Task: estimate the ML-r2SCAN with HSE06 band edges result for a Va<sub>Se</sub> center in ordered LiAlTe<sub>0.5</sub>Se<sub>1.5</sub> (space group C2) (under the most favorable growth conditions for the defect) (remark: further charges may be stable).
Answer: formation energy with the Fermi level at midgap 1.80 eV

Q: What does ML-r2SCAN with HSE06 band edges give for S vacancy in InS (space group Pbca) (in the growth that favours it most) (remark: further charges may be stable)?
A: The formation energy with the Fermi level at midgap is 1.00 eV.

Task: estimate the ML-r2SCAN with HSE06 band edges result for a N<sub>S</sub> center in AlCuGeS<sub>4</sub> (space group I-4) (under the most favorable growth conditions for the defect) (remark: further charges may be stable).
Answer: formation energy with the Fermi level at midgap 2.15 eV

Task: estimate the ML model of the study of a defect (r2SCAN+rVV10, against HSE06's band edges) result for a Cu<sub>i</sub> center in ordered Hg<sub>0.5</sub>Cd<sub>0.5</sub>Se (space group P-4m2) (remark: further charges may be stable).
Answer: defect formation energy at mid-gap under the most favorable growth conditions 0.23 eV